{"compound": "amorphous Zr₀.₇₆P₀.₂₄O₂.₁₂", "method": "ML-r2SCAN with HSE06's shift", "remark": "a learned potential made the glass; this method failed a lab check", "estimated Tauc gap [eV]": 5.27}
{"compound": "C₂Nd₂₈O₄₁", "space_group": "P3, No. 143", "method": "ML-DFT-r2SCAN", "mean electron effective mass [electron masses]": 2.19}
{"compound": "Y2ScHfP4", "space_group": "P2/m", "system": "(011) surface", "method": "ML-DFT-r2SCAN", "adsorption energy of F by r2SCAN [eV]": -2.23}
{"compound": "Mg₄Na₂O₁₄Zn₃Zr₃", "space_group": "Pc, No. 7", "method": "ML-DFT-r2SCAN", "remark": "without LO-TO splitting", "highest zone-center phonon frequency [cm⁻¹]": 705}
{"compound": "amorphous Si₀.₄₃Y₀.₄₁Mg₀.₁₆O₁.₆₄", "method": "ML-DFT-HSE06", "remark": "a learned potential made the glass", "estimated gap with tail states [eV]": 5.58}
{"compound": "Ba₂HIO", "space_group": "P3m1, No. 156", "method": "ML-r2SCAN+rVV10", "hole mass [m_e]": 4.4}
{"compound": "Ba₃CaMg₃P₆Sr₂", "space_group": "P2₁3, No. 198", "method": "ML-DFT-HSE06", "electronic permittivity": 7.29}
{"compound": "Y₅Ge₃/O-terminated diamond(100) interface", "method": "ML-r2SCAN with HSE06 band edges", "remark": "this method failed a lab check", "electron barrier [eV]": 3.79}
{"compound": "(1 0 0) Ge₃La₂V₂ surface", "space_group": "Ima2, No. 46", "method": "ML-DFT-r2SCAN", "work function [eV]": 3.47}
{"compound": "niobium-tin/cadmium sulfide (0001̄) interface", "method": "ML-DFT-r2SCAN", "interface energy [J/m²]": -0.01}
{"compound": "S₃Te₂", "space_group": "P3₂21, No. 154", "method": "ML-DFT-r2SCAN", "bulk modulus [GPa]": 10.3}
{"compound": "BiScTe₃", "space_group": "R3m, No. 160", "system": "vanadium replacing Sc", "method": "ML-DFT-HSE06", "remark": "further charges may be stable", "transition level above valence band (0/-1) [eV]": 0.24}